Output of a DFT surrogate for materials that may not exist (not simulated directly)

With ML-r2SCAN+rVV10, we obtain for the yttrium monosilicide (111) [Cmcm]/titanium aluminum carbide 312 (0001) [P6₃/mmc] interface (remark: this method failed a lab check) an interface separation energy of 3.15 J m⁻².

With ML-r2SCAN+rVV10, we obtain for the gallium oxide (011̄2) [R3̄c]/Sc₄C₃(100) [I4̄3d] interface (remark: this method failed a lab check) an interface separation energy of 2.86 J m⁻².

Calculations on the boron phosphide (110) [F4̄3m]/tungsten diselenide (0001) [P6₃/mmc] interface with ML-r2SCAN+rVV10 (remark: this method failed a lab check) yield an interface separation energy of 0.30 J m⁻².

Calculations on the cadmium selenide (112̄0) [P6₃mc]/magnesium tantalate (101) [P4₂/mnm] interface with ML-r2SCAN+rVV10 (remark: this method failed a lab check) yield an interface separation energy of 0.54 J m⁻².

With ML-r2SCAN+rVV10, we obtain for the gallium(100) [Fm3̄m]/zinc germanium phosphide (110) [I4̄2d] interface, fit 2 (remark: this method failed a lab check) an interface separation energy of 1.08 J m⁻².

Calculations on the sodium(111) [Im3̄m]/Pd₁₃Te₃(111) [Fd3̄m] interface with ML-r2SCAN+rVV10 (remark: this method failed a lab check) yield an interface separation energy of 1.86 J m⁻².

With ML-r2SCAN+rVV10, we obtain for P63/mmc Pt2B(10-10) on Pnnm FeP2(010) (remark: this method failed a lab check) an interface separation energy of 2.46 J m⁻².

Calculations on the ruthenium dioxide (110) [P4₂/mnm]/zirconia(111) [Fm3̄m] interface with ML-r2SCAN+rVV10 (remark: this method failed a lab check) yield an interface separation energy of 1.61 J m⁻².

With ML-r2SCAN+rVV10, we obtain for the sodium oxide (110) [Fm3̄m]/germanium nitride (101̄0) [P6₃/m] interface (remark: this method failed a lab check) an interface separation energy of 1.98 J m⁻².

With ML-r2SCAN+rVV10, we obtain for the gadolinium tantalate (001) [P2/c]/indium phosphide (110) [F4̄3m] interface (remark: this method failed a lab check) an interface separation energy of 0.64 J m⁻².

Calculations on the copper(111) [Fm3̄m]/barium fluoride (110) [Fm3̄m] interface, fit 2 with ML-r2SCAN+rVV10 (remark: this method failed a lab check) yield an interface separation energy of 0.40 J m⁻².

With ML-r2SCAN+rVV10, we obtain for Pm-3n Nb3Sn(110) on P4/mmm K2PdCl4(001) (remark: this method failed a lab check) an interface separation energy of 1.95 J m⁻².

Calculations on the Si₃Ge(112) [P4̄m2] [diamond structure (110)]/indium germanate (110) [C2/m] interface with ML-r2SCAN+rVV10 (remark: this method failed a lab check) yield an interface separation energy of 1.94 J m⁻².

Calculations on the silver gallium selenide (101) [I4̄2d]/lanthanum oxide (110) [Ia3̄] interface with ML-r2SCAN+rVV10 (remark: this method failed a lab check) yield an interface separation energy of 0.93 J m⁻².

Calculations on the Co₂FeAl(100) [Fm3̄m]/tungsten mononitride (101̄0) [P6̄m2] interface with ML-r2SCAN+rVV10 (remark: this method failed a lab check) yield an interface separation energy of 3.88 J m⁻².

Calculations on the tellurium(101̄0) [P3₁21]/calcium chromate (101) [I4₁/amd] interface, fit 2 with ML-r2SCAN+rVV10 (remark: this method failed a lab check) yield an interface separation energy of 0.28 J m⁻².

Calculations on the ScNi₂(100) [Fd3̄m]/cadmium chloride (0001) [R3̄m] interface with ML-r2SCAN+rVV10 (remark: this method failed a lab check) yield an interface separation energy of 1.00 J m⁻².

With ML-r2SCAN+rVV10, we obtain for R-3c Al2O3(01-12) on P63/mmc WS2(0001) (remark: this method failed a lab check) an interface separation energy of 0.44 J m⁻².

Calculations on the lithium hydride (100) [Fm3̄m]/copper tungsten sulfide (001) [I4̄2m] interface with ML-r2SCAN+rVV10 (remark: this method failed a lab check) yield an interface separation energy of 0.26 J m⁻².

Calculations on the copper dialuminide (101) [I4/mcm]/cesium lead bromide (010) [Pnma] interface, fit 2 with ML-r2SCAN+rVV10 (remark: this method failed a lab check) yield an interface separation energy of 0.58 J m⁻².

With ML-r2SCAN+rVV10, we obtain for the potassium fluoride (100) [Fm3̄m]/CuNbO₃(110) [C2/m] interface (remark: this method failed a lab check) an interface separation energy of 0.57 J m⁻².

With ML-r2SCAN+rVV10, we obtain for the aluminum(111) [Fm3̄m]/lanthanum oxyorthosilicate (101̄) [P2₁/c] interface (remark: this method failed a lab check) an interface separation energy of 0.83 J m⁻².

Calculations on the Bi₂MoO₆(100) [Pca2₁]/lithium zinc phosphide (110) [F4̄3m] interface with ML-r2SCAN+rVV10 (remark: this method failed a lab check) yield an interface separation energy of 0.94 J m⁻².

With ML-r2SCAN+rVV10, we obtain for I4/mcm Ba3TiS5(001) on P212121 As2O5(100) (remark: this method failed a lab check) an interface separation energy of 1.70 J m⁻².